Learned estimates of DFT results for real and hypothetical materials.

InTiSb (P-6m2)
functional: ML-DFT (r2SCAN)
Debye temperature: 219 K

Rb6LiSnGePt2 (Cm)
functional: ML-DFT (r2SCAN)
Debye temperature: 112 K

Cd2ScVO6 (P21/c)
functional: ML-r2SCAN+U
Debye temperature: 527 K

CaZn4Ga2Ag7 (P63mc)
functional: ML-DFT (r2SCAN)
Debye temperature: 219 K

Y6BaSb2 (P-62m)
functional: ML-r2SCAN+rVV10
Debye temperature: 244 K

Hf3TaZn2 (P4/mmm)
functional: ML-DFT (r2SCAN)
Debye temperature: 243 K

Sr2TcPdAs2O2 (P-4m2)
functional: ML-DFT (r2SCAN)
Debye temperature: 305 K

W8CuIn2 (I-43d)
functional: ML-DFT (r2SCAN)
Debye temperature: 312 K

Y4InGa2Ni9Ge (P4/mmm)
functional: ML-DFT (r2SCAN)
Debye temperature: 303 K

AcLa3Tc4O14 (P-1)
functional: ML-DFT (r2SCAN)
Debye temperature: 475 K

Ba2AgBiS4 (Fmm2)
functional: ML-DFT (r2SCAN)
Debye temperature: 209 K

Sr2CaTeO6 (Pnma)
functional: ML-DFT (r2SCAN)
Debye temperature: 476 K

YMg4Ti (Pmma)
functional: ML-DFT (r2SCAN)
Debye temperature: 365 K

C26H46O4 (P-1)
functional: ML-r2SCAN+rVV10
Debye temperature: 389 K

In3NiAg11 (Immm)
functional: ML-DFT (r2SCAN)
Debye temperature: 209 K

Ca3Mg2Mn3Al3Pt (R-3m)
functional: ML-DFT (r2SCAN)
Debye temperature: 365 K